Rough figures, taken from calculations and perturbed at random.

We consider GaAs on Ge(110) with B incorporated on Ge sites at the interface (sheet concentration of 1.46×10¹⁴ atoms/cm²), for which the approximate DFT-r2SCAN energy relative to the main interface site (in place of Ge, in the interior of Ge) is about -0.01 eV.
Entry for a potassium interstitial adjacent to carbon at the oxygen position in α-quartz silica (P3₂21) (remark: C_O–K_i(+2) may not be converged): approximate DFT-HSE06 binding energy (positive if they attract) (C_O(+1) + K_i(+1) → C_O–K_i(+2)) = 0.40 eV.
For substitutional N on the As or P site at the In₀.₅Ga₀.₅As/InP(001) heterointerface (sheet concentration of 1.43×10¹⁴ atoms/cm²), approximate DFT-r2SCAN gives the energy relative to the main interface site (in place of P, in the sixth atomic layer of InP) as 0.02 eV.
Turning to a hydrogen interstitial adjacent to a hafnium vacancy in ordered Hf₀.₅Zr₀.₅O₂ (Pc, atomically ordered alloy), the approximate DFT-HSE06 metastable transition level above valence band (-2/-3) amounts to about 1.27 eV.
For a system consisting of MoS2 on MoTe2 (remark: this method failed a lab check: barrier for holes), the approximate r2SCAN+rVV10 with HSE06 band edges hole barrier from the lower sheet into the upper is 1.11 eV.
For reference, the approximate DFT-HSE06 segregation energy (from the interior of Si) for a substitutional Be impurity (Ge or Si site) at the Si₀.₅Ge₀.₅-on-Si(110) interface (sheet concentration of 1.19×10¹⁴ atoms/cm²) (remark: the alloy is an ordered stand-in) is about -0.7 eV.
Next is interstitial silver (Agᵢ) diffusion in tin monoxide (SnO) (P4/nmm, tetragonal, q=+1), where approximate DFT-r2SCAN puts the upper bound on the migration barrier (in all three dimensions) at about 2.3 eV.
Q: What is the approximate r2SCAN+rVV10 work of separation for a film of Sn (100) on Zr-terminated 211 MAX-structured Zr₂SnC (0001)? A: 3.15 J/m².
